Machine-learning estimates, not calculations

hexagonal WC(10-10) on tetragonal CuBS2(110) by surrogate r²SCAN+rVV10 (remark: this method failed a lab check: work of separation) => work of separation (WoS) 1.4 J m⁻²
Pnma SrRuO3(010) on Fd-3m YIr2(100) by surrogate r²SCAN+rVV10 => work of separation (WoS) 3.4 J m⁻²
I4/mcm Pt3Ge(101) on Fm-3m NaCl(100) by surrogate r²SCAN+rVV10 (remark: this method failed a lab check: work of separation) => work of separation (WoS) 0.4 J m⁻²
cubic ScS(100) on cubic Co2MnSi(111) by surrogate r²SCAN+rVV10 => work of separation (WoS) 2.3 J m⁻²
tetragonal Hf3Ge(110) on cubic Nb(110) by surrogate r²SCAN+rVV10 => work of separation (WoS) 4.2 J m⁻²
Pb(001) on Ta-ended Ta2AlC(0001) (211 MAX structure) by surrogate r²SCAN+rVV10 (remark: this method has passed no lab check, and failed one on pairs that react) => interfacial cleavage energy 2.6 J m⁻²
cubic ZrRu(110) on cubic YMg(110) by surrogate r²SCAN+rVV10 => work of separation (WoS) 2.9 J m⁻²
Pm-3n W(100) on I41/a ZrGeO4(001) by surrogate r²SCAN+rVV10 (remark: this method failed a lab check: work of separation) => work of separation (WoS) 2.4 J m⁻²
P63/mcm Zr5Ge3(10-10) on P-43m Cu3TaSe4(110) by surrogate r²SCAN+rVV10 (remark: this method failed a lab check: work of separation) => work of separation (WoS) 2 J m⁻²
Fm-3m VN(100) on Fddd RuAl2(111) by surrogate r²SCAN+rVV10 (remark: this method failed a lab check: work of separation) => work of separation (WoS) 2.1 J m⁻²
hexagonal ThIr5(0001) on orthorhombic MgB4(001) by surrogate r²SCAN+rVV10 (remark: this method failed a lab check: work of separation) => work of separation (WoS) 4.9 J m⁻²
Pm-3m TbMg(110) on Pm-3m TmMg(100) by surrogate r²SCAN+rVV10 => work of separation (WoS) 2.1 J m⁻²
hexagonal Er(10-10) on tetragonal Cr5B3(001) by surrogate r²SCAN+rVV10 => work of separation (WoS) 4.1 J m⁻²
cubic K(110) on orthorhombic Si2N2O(110) by surrogate r²SCAN+rVV10 (remark: this method failed a lab check: work of separation) => work of separation (WoS) 1.1 J m⁻²
cubic LuPd(110) on rhombohedral KNdTe2(10-14) by surrogate r²SCAN+rVV10 (remark: this method failed a lab check: work of separation) => work of separation (WoS) 1 J m⁻²
TaB(101) (CrB structure)/Pt3Sn(111) interface by surrogate r²SCAN+rVV10 (remark: this method has passed no lab check, and failed one on pairs that react) => interfacial cleavage energy 3.9 J m⁻²
Pnnm InS(100) on P4/nmm SmSF(001) by surrogate r²SCAN+rVV10 => work of separation (WoS) 0.4 J m⁻²
cubic Ac(111) on cubic Nb(100) by surrogate r²SCAN+rVV10 => work of separation (WoS) 2.5 J m⁻²
cubic ScSe(100) on tetragonal Dy2O2Te(101) by surrogate r²SCAN+rVV10 (remark: this method failed a lab check: work of separation) => work of separation (WoS) 1 J m⁻²
orthorhombic LaAsTe(001) on tetragonal LaOF(001) by surrogate r²SCAN+rVV10 => work of separation (WoS) 0.9 J m⁻²
cubic TiRu(100) on rhombohedral Ni3S2(21-31) by surrogate r²SCAN+rVV10 => work of separation (WoS) 3.8 J m⁻²
monoclinic Pd5B2(100) on tetragonal W2B(101) by surrogate r²SCAN+rVV10 => work of separation (WoS) 4.1 J m⁻²
Pm-3m VIr3(110) on Im-3m Cr(110) by surrogate r²SCAN+rVV10 => work of separation (WoS) 5.5 J m⁻²
cubic SrTl(111) on hexagonal Os(0001) by surrogate r²SCAN+rVV10 => work of separation (WoS) 2.6 J m⁻²